# Properties predicted by machine learning for materials that may not exist

ML-r2SCAN meta-GGA run on Zr6AlLa5 in No. 12 finished: highest plasma frequency = 2.8 eV